Surrogate-model predictions

Calculations on In on Ga's site next to Sb on Ga's site in wurtzite GaN with ML-estimated HSE06 yield an equilibrium binding energy at the valence band's top of -0.01 eV.

With ML-estimated HSE06, we obtain for the P-on-C substitution next to Cl on the C sublattice in C (Fd-3m) a binding energy of the pair in charge state +1 of 0.28 eV.

With surrogate r2SCAN, we obtain for mobile interstitial Ti with charge 0 in Si3N4 (P63/m) (β-phase) a migration barrier of 0.66 eV.

With ML-predicted DFT-HSE06, we obtain for Ta on Be's site next to interstitial vanadium (V, which isn't a vacancy) in wurtzite BeO (P63mc) (remark: shallow levels aren't counted) a (3+/2+) defect level below the bottom of the conduction band of 6.08 eV.

Calculations on indium replacing a zirconium atom next to lanthanum in place of one zirconium atom in monoclinic ZrO2 (P21/c) with estimated HSE06 (remark: shallow levels aren't counted) yield a 0/-2 thermodynamic level (from VBM) of 1.31 eV.

With ML-estimated HSE06, we obtain for a nearest-neighbor pair of an O atom at an interstitial site and Zr at an Al site in wurtzite AlN (remark: shallow levels aren't counted) a E_C − ε(+1/-1) of 3.2 eV.

Calculations on Si substituting for Y beside a Mg_Y substitution in cubic Y2O3 (Ia-3) with ML-predicted HSE06 (remark: shallow levels aren't counted) yield a 0/-2 thermodynamic level (from VBM) of 4.91 eV.

Calculations on vanadium at an interstitial site neighboring a Mg dopant on a Si site in zircon (ZrSiO4) with ML-estimated HSE yield a complex binding energy for (Mg_Si-vanadium_i)[2−] formed from Mg_Si[2−] + vanadium_i[0] (energy released on pairing) of 0.56 eV.

Calculations on the Cu_i defect as a nearest neighbour of the S_O substitutional defect in sapphire (Al2O3) with ML-predicted HSE06 yield a binding energy (positive if they attract) (S_O(0) + Cu_i(+2) → S_O–Cu_i(+2)) of 0.63 eV.

With ML-estimated HSE06, we obtain for the Li_i-N_i pair in monoclinic HfO2 (P21/c) a binding energy (positive if they attract) (between neutral defects) of 3.49 eV.

With ML-HSE06, we obtain for an interstitial Na atom immediately neighbouring Al on the Si sublattice in 3C-SiC a binding energy (positive if they attract) (Al_Si(-1) + Na_i(+1) → Al_Si–Na_i(0)) of 0.65 eV.

Calculations on La on Cd's site next to interstitial Ni in zinc-blende CdTe with surrogate HSE06 yield a pair binding energy (La_Cd(+1) + Ni_i(+2) → La_Cd–Ni_i(+3)) of -0.53 eV.